Estimated by a model fitted to DFT

TiAl(101) on Li2CO3(001) (zabuyelite structure)
functional: surrogate r²SCAN+rVV10
remark: this method failed a lab check: a work of adhesion's change between two substrates
ideal work of separation: 0.7 J/m2

fcc Cu(100) on top of tetragonal BaO₂(001)
functional: surrogate r²SCAN+rVV10
remark: this method failed a lab check: work of separation
ideal work of separation: 0.9 J/m2

Ir(111) on Ta-ended TaN(10−11) (tungsten carbide structure)
functional: surrogate r²SCAN+rVV10
remark: this method has passed no lab check, and failed one on pairs that react
ideal work of separation: 5.2 J/m2

Fm-3m ThGe(100) on I-42m Cu2CdSiTe4(110)
functional: surrogate r²SCAN+rVV10
remark: this method failed a lab check: work of separation
ideal work of separation: 1.2 J/m2

kagome CoSn(0001) on top of rhombohedral ZnTiO₃(0001)
functional: surrogate r²SCAN+rVV10
remark: this method failed a lab check: work of separation
ideal work of separation: 1.2 J/m2

fcc Ag(110) on top of bcc Cr(110)
functional: surrogate r²SCAN+rVV10
ideal work of separation: 2.9 J/m2

P63/mmc LiO(11-20) on Fm-3m K2Pt(110)
functional: surrogate r²SCAN+rVV10
ideal work of separation: 1.1 J/m2

P6/mmm LaCu2(0001) on P63mc CdSe(0001)A
functional: surrogate r²SCAN+rVV10
remark: this method failed a lab check: work of separation
ideal work of separation: 1.6 J/m2